Formula; Symmetry; Case; Functional; Remark; Result
In3GaP4; P-43m; -; ML-r2SCAN meta-GGA; -; longitudinal piezoelectric g constant maximised over direction 5 mV m/N
Hf3In2Ga4; P6/mmm; -; ML-r2SCAN meta-GGA; -; E_form (SOC) -0.29 eV per atom
Fr2HgO2; P42/mnm; -; ML-r2SCAN shifted to the HSE06 gap; -; refractive index in the long-wavelength limit 1.90
Na6Li4Te6W4O35; P-1; 300 K; ML-r2SCAN meta-GGA; -; κ_lat 1.85 W/mK
Sb-S-Te-In glass (25 at.% S, 9 at.% Te and 8 at.% In, balance Sb); -; -; ML-r2SCAN+rVV10; a learned potential made the glass; average bond length 2.766 angstrom
HfTiS4; P1; 300 K; ML-r2SCAN meta-GGA; -; lattice part of the thermal conductivity along c 2.11 W/mK
Y2Zn5Ga3; P-4m2; -; ML-r2SCAN meta-GGA; -; mean atomic volume 17.9 Å³/atom
Sr2TaGePd14Au; Pmc21; -; ML-r2SCAN meta-GGA; -; absorption cross section per particle volume (C_abs/V) for a small sphere immersed in water, 400 to 700 nm 15.6 μm²/μm³
YbOF; R-3m; 300 K; ML-r2SCAN+rVV10; -; volumetric heat capacity at constant volume 2.79 MJ/(m³ K)
FrLi6SbO6; R-3m; -; ML-r2SCAN shifted to the HSE06 gap; -; index of refraction at 589 nm for light polarized perpendicular to the c-axis 1.81
Cs2LiCr3F12; R-3m; -; ML-r2SCAN+U; -; C44 20.8 GPa
PrNbO4; P21/c; at 300 K; ML-r2SCAN meta-GGA; -; volumetric heat capacity at constant volume 2.42 MJ/(m³ K)
Os3W4Mo2; P-3m1; -; ML-r2SCAN meta-GGA; -; R(650 nm) 59.6 %
PbZnI6; R-3; 300 K; ML-r2SCAN+U; -; phonon thermal conductivity κph in grains of size 100 nm 0.419 W/mK
Zn2I3Cl3; C2; -; ML-r2SCAN meta-GGA; -; atomisation energy per atom 2.16 eV per atom
Ta4Nb3Pd; P4/mmm; -; ML-r2SCAN meta-GGA; -; bandgap calculated with spin–orbit coupling (SOC) 0.00 eV
Ga2Ru5NbB2; P4/mbm; -; ML-r2SCAN meta-GGA; -; reflectance trough wavelength 634 nm
lutetium oxysulfate (Lu2O2(SO4)); Pc; -; ML-r2SCAN meta-GGA; -; C13 89 GPa
SrPuTeO6; P-1; -; ML-DFT (PBEsol); -; Young's modulus 100 GPa
La3Cu4P2; C2/m; -; ML-r2SCAN meta-GGA; -; minimum plasma frequency 1.82 eV
La2TiBS6; P21/c; -; ML-r2SCAN meta-GGA; -; Poisson's ratio ν 0.317
Sr5Au4Mg2; P2/m; -; ML-r2SCAN meta-GGA; -; CIELAB lightness L* 84.2
Fe4Nd3Ge4; P63/mmc; -; ML-r2SCAN meta-GGA; -; mean acoustic wave velocity 2.90 km s⁻¹
Fr2AsSe4; C2/m; -; ML-r2SCAN+rVV10 and r2SCAN; -; hole Fröhlich coupling constant 2.92
In24AgIr7O4; P21/c; -; ML-r2SCAN meta-GGA; -; absolute value of the spin polarization at EF 3.7 %
C(HScO3)2; P-3m1; -; ML-r2SCAN+rVV10; -; estimated change in band gap per unit volumetric strain 0.13 eV
CaFeO2F; C2/m; -; ML-r2SCAN+U; -; mean atomic volume 12.6 Å³/atom
nickel selenite (NiSeO3); P21/m; -; ML-r2SCAN+rVV10 and r2SCAN; -; binding energy of the electron polaron 177 meV
LiAs2Cu; Fm-3m; -; ML-r2SCAN meta-GGA; -; lowest-energy plasmon 15.9 eV
UGaSb2; I41/a; -; ML-r2SCAN meta-GGA; -; spin polarization at EF 43 %
Mg14TeSb; Amm2; -; ML-r2SCAN meta-GGA; -; (ρλ)_max (worst transport axis) 22.3 ×10⁻¹⁶ Ω m²
NiCdIn4; I4/mcm; -; ML-r2SCAN meta-GGA; -; Young's modulus 64 GPa